Estimates, from a fitted model

Table. ML-estimated atomic volume [Å³].
KTbH₂N₂SO₉ is 12.62
AgCS₂ is 18.85
SrTa₂Sb₂O₉ is 13.85
K₂CaSnSi₂O₇F₂ is 14.20
La2CoS4 is 21.9
Mn2N is 10.34
PPbBrO₂ is 19.01
MnC₄OF₉ is 13.36
LaSnAs₃ is 24.9
Cu₀.₉₇Cr₀.₀₃ is 11.96
Cu₂.₉₆SnAu₀.₀₄ is 14.21
La2Pt7 is 18.36
Na₂Ni₃I₄O₁₄ is 14.19
Sm₄CrI₃O₆ is 20.2
YCoTe₂ (space group #164) is 24.6
Sb2H12I6C6S3 is 19.87